Estimates for ideal, clean interfaces

cubic Cu<sub>3</sub>TaSe<sub>4</sub>(100)/spinel ZnCr<sub>2</sub>O<sub>4</sub>(100) junction by ML-estimated r2SCAN+rVV10 -> work of separation 1.25 J/m²
cubic CoSi(100)/orthorhombic YF<sub>3</sub>(010) junction by ML-estimated r2SCAN+rVV10 (remark: this method failed a lab check: work of separation) -> work of separation 0.44 J/m²
cubic YMg(110)/α-Ti<sub>3</sub>SiC<sub>2</sub>(0001) junction by ML-estimated r2SCAN+rVV10 -> work of separation 3.23 J/m²
trigonal CaSb<sub>2</sub>O<sub>6</sub>(11-20)/rhombohedral Fe<sub>2</sub>O<sub>3</sub>(0001) junction by ML-estimated r2SCAN+rVV10 -> work of separation 1.26 J/m²
K(110) on Al2O3(100) (β-gallia structure) by ML-estimated r2SCAN+rVV10 (remark: this method failed a lab check: a work of adhesion's change between two substrates) -> work of separation 0.42 J/m²
orthorhombic PtGe<sub>2</sub>(010)/cubic LaZn(110) junction by ML-estimated r2SCAN+rVV10 -> work of separation 2.41 J/m²
D03 LaMg<sub>3</sub>(111)/L12 NbIr<sub>3</sub>(111) junction by ML-estimated r2SCAN+rVV10 -> work of separation 3.59 J/m²
fcc Au(110)/rock-salt KH(110) junction by ML-estimated r2SCAN+rVV10 (remark: this method failed a lab check: work of separation) -> work of separation 1.36 J/m²
cubic YP(100)/rhombohedral SmSI(0001) junction by ML-estimated r2SCAN+rVV10 (remark: this method failed a lab check: work of separation) -> work of separation 0.38 J/m²
hexagonal WC(10-11)/marcasite-type NiSb<sub>2</sub>(010) junction by ML-estimated r2SCAN+rVV10 -> work of separation 2.45 J/m²
tetragonal KInTe<sub>2</sub>(100)/tetragonal Sr<sub>4</sub>As<sub>2</sub>O(101) junction by ML-estimated r2SCAN+rVV10 -> work of separation 0.55 J/m²
anti-Ruddlesden-Popper Ca<sub>4</sub>P<sub>2</sub>O(001)/tetragonal MgF<sub>2</sub>(100) junction by ML-estimated r2SCAN+rVV10 -> work of separation 0.85 J/m²